* Pb(001) on C(111) (diamond structure): ML-r²SCAN+rVV10 with HSE06 band edges barrier height Φ_Bn 3.78 eV
* Sn(100) in contact with AlPO4(10−12) (berlinite structure): ML-r²SCAN+rVV10 with HSE06 band edges barrier height Φ_Bn 2.65 eV